Surrogate-model predictions for possibly hypothetical materials (not first-principles results).

With ML-r²SCAN+rVV10, we obtain for GeSiBi2 [P4/nmm] a formation energy per atom of 0.2 eV per atom.